| Formula | Symmetry | System | Method | Remark | Result |
|---|---|---|---|---|---|
| interface between crystalline ScTa and amorphous ZrO2 | - | - | ML-r2SCAN | a learned potential made the glass; this method failed a lab check | effective work function (EWF) 3.5 eV |
| interface between Mo3Ni and amorphous HfO2 | - | - | ML-r2SCAN | a learned potential made the glass; this method failed a lab check | effective work function (EWF) 3.9 eV |
| InGaP2 | Pmc21 | (010) surface | ML-r2SCAN+rVV10 | - | ionization potential (IP) 5.4 eV |
| Ba0.5Pb0.5Ti0.5Ge0.5O3/LaScO3 on PbHf0.25Sn0.75O3(001) | - | - | an ML model of a dielectric-dependent hybrid + SOC | this method failed a lab check | barrier height for holes going from the first layer to the second layer 0.6 eV |
| Zr2N2S | Immm | V_S | ML-HSE06 | further charges may be stable | acceptor level (0/1−) above E_v 2.6 eV |
| In | Fm-3m | (111) surface | an ML model of the study of adsorption in HSE06+D4 (starting from r2SCAN+rVV10's structures) | - | energy of adsorption of CO from the D4-corrected HSE06 hybrid functional -0.2 eV |
| Ni5Cu3 | P4/mmm | (100) surface plane | ML-r2SCAN | - | WF 4.5 eV |
| Hf2Bi | I4/mmm | - | ML-r2SCAN | - | plasma frequency 3.6 eV |
| orthorhombic PtGe(001)/orthorhombic Bi2TeO6(010) | - | - | ML-r2SCAN+rVV10 with HSE06 band edges | this method failed a lab check | Schottky barrier height for electrons 0.4 eV |
| 1L-MoSSe (S side down) in contact with IrO2(110) | - | - | ML-r2SCAN+rVV10 | - | work of separation without relaxation 0.5 J m⁻² |
| a-PtAs (atomic ratio Pt:As = 77:23) | - | - | ML-r2SCAN+D3 | a learned potential made the glass | formation energy -1.3 eV per atom |
| Cs3InP2 | Ibam | - | ML-HSE06 | - | static dielectric constant κ 14 |
| glassy Mg–Hf–O–N (44.9 at.% Mg, 6.1 at.% Hf, 32.8 at.% O and 16.2 at.% N) | - | - | ML-r2SCAN with HSE06's shift | a learned potential made the glass; this method failed a lab check | estimated optical gap E_opt from Tauc extrapolation 3.2 eV |
| Ba5Sr5Te2 | P-62m | (11-22) surface | ML-r2SCAN+rVV10 | - | surface energy γ 0.4 J m⁻² |
| Pd2PtGa | P4/mmm | (111) surface plane | ML-RPBE | - | DFT-RPBE OH adsorption energy 0.5 eV |
| Zr2NiSbSi | C2/m | - | ML-r2SCAN | - | bulk modulus K 140 GPa |